Estimated by a model fitted to DFT

Q: What does ML-r2SCAN+rVV10 give for rhombohedral Al2O3 (01-12)/Ag2SiO3 (010)?
A: The work of separation is 1.27 J/m2.

Q: What does ML-r2SCAN+rVV10 give for Co (0001) on a ZrC (001) substrate (remark: this method has passed no lab check, and failed one on pairs that react)?
A: The work of separation is 2.99 J/m2.

Task: estimate the ML-r2SCAN+rVV10 result for Pm-3m Ti3AlN(110) on Pnma LaInO3(100) (remark: this method failed a lab check: work of separation).
Answer: work of separation 3.65 J/m2

Task: estimate the ML-r2SCAN+rVV10 result for Fe3Al2Si4 (001)/Cu (110).
Answer: work of separation 3.17 J/m2